Estimates, from a fitted model

ML-estimated average atomic volume [Å³]
SrAlCoF7 | 12.82
H6C6ClNSb | 12.78
Y4Si2S0.75Se2.25O7 | 15.18
CsBr4Au | 35.5
MoAs2NCl12 [P21/c] | 26.9
Nd2B2SiO8 [Pbcn] | 11.03
K3PrB2O6 | 15.14
Ba4.6Ca0.4Si8O21 | 15.25
CdPRh2 | 14.86
Li3Fe3B6Se10Br7 | 22.7
CdAsH8C6BrO3 | 12.14
rubidium hexabromoplatinate [Fm-3m] | 31.5
Fe5SiN2 | 10.19
GdSbH5RuO7 | 10.56
Sr18In11Pd12 | 28.2
NaTmSeCl2O3 | 19.41
GeClBr | 27.8
Eu0.95Zn1.8Cd0.2P2 [P-3m1] | 20.6
Sr2NiFePO3 | 15.13
Be2GaB5O11 | 7.93
Sr2Pd(PO4)2 | 14.59
K4Zr5S12 [P-3m1] | 25.2
SbC3S3BrF11 | 17.55
Li0.37Ag0.63ScSe2 | 21.6